A fitted model's guesses for known or invented materials (not first-principles results):

According to ML-DFT-r2SCAN, La₅Si₄ (Pnma) has a B_0 of 55 GPa.